Approximate values from a learned model for materials that may not exist (not first-principles results).

- KYAs2Se7 (C2): ML-r2SCAN CBM effective mass 0.53 mₑ
- K4LaMgAlW3O15 (P-1): ML-r2SCAN CBM effective mass 5.1 mₑ
- rubidium antimonide (Cmcm): ML-r2SCAN+rVV10 CBM effective mass 0.172 mₑ
- LuOAt (P4/nmm): ML-r2SCAN+rVV10 CBM effective mass 1.83 mₑ
- zinc metavanadate (C2/m): ML-r2SCAN+U CBM effective mass 3.7 mₑ
- RbKSc2S4 (R3m): ML-r2SCAN CBM effective mass 0.79 mₑ
- Ra(OH)Cl (Pnma): ML-r2SCAN CBM effective mass 0.39 mₑ
- Fe3As4O6Cl6 (R3m): ML-r2SCAN+U CBM effective mass 5.2 mₑ